# Output of a DFT surrogate for materials that may not exist

* NpMn2Cl8 (C2/m): ML-hybrid DFT (HSE06) estimated band-gap energy 2.83 eV